Neural-network predictions for known or invented materials (not first-principles results)

We ran ML-hybrid DFT (HSE06) on Sr2MnO3S in P4/nmm and found that its predicted band gap is 0.61 eV.
When Zr2PTe2 in bilayer form is calculated with ML-r2SCAN+rVV10 (remark: this method failed a lab check), the work of separation is 0.361 J/m².
When the (102) facet of LaAlO3 (lanthanum aluminate) in Pna21, no. 33 is calculated with ML-r2SCAN+rVV10, the surface energy is 1.60 J/m².
When tetragonal Sn(110) on a cubic ScF3(100) substrate is calculated with ML-r2SCAN+rVV10 (remark: this method failed a lab check), the work of separation is 0.26 J/m².